Formula & Space group & Functional & Remark & Result \\
\hline
Na$_2$CdS$_2$ & No. 72 & ML-r²SCAN+rVV10 & - & electron band mass 0.28 m_0 \\
melt-quenched amorphous Se$_{0.73}$Ag$_{0.27}$ & - & ML-r²SCAN & a learned potential made the glass & zero-frequency dielectric constant 20.0 \\